Within ML-r2SCAN+rVV10, hexagonal WC(10-11) covered by cubic TiRu(100), lattice match 2 (remark: this method failed a lab check) is found to have an interface separation energy of 5.94 J/m^2.

La4SbAs3 in P-43m (evaluated at temperature T = 300 K) was studied in ML-r2SCAN+rVV10, where its lattice thermal conductivity without isotope scattering equals 5.8 W/mK.

Within ML-DFT (r2SCAN), Nb2W8Mo in C2/m is found to have an intraband plasma frequency of 6.46 eV.

amorphous zinc magnesium tantalum oxide (Mg/(Zn+Mg+Ta) = 0.23, Ta/(Zn+Mg+Ta) = 0.13) was studied in ML-r2SCAN+rVV10 (remark: a learned potential made the glass), where its Young's modulus of elasticity equals 100 GPa.

amorphous Fe-Al-Cr-B (15 at.% Al, 11 at.% Cr and 10 at.% B, balance Fe) was studied in ML-DFT (r2SCAN) (remark: a learned potential made the glass), where its ΔE_form equals 0.08 eV per atom.

MoCrB2N in R3m was studied in ML-DFT (r2SCAN), where its elastic shear modulus equals 218 GPa.

Interstitial Cd in NdTmO2Te in I4mm was studied in an ML model of the study of a defect (r2SCAN, against HSE06's band edges) (remark: further charges may be stable), where its formation energy of the defect with the Fermi level at mid-gap, under growth conditions that favour it equals 3.26 eV.

Within ML-r2SCAN with HSE06 band edges, Ba on the As site in CdSb-type zinc monoarsenide (at the defect's most favorable μ limit) (remark: further charges may be stable) is found to have a formation energy with the Fermi level at midgap of 3.60 eV.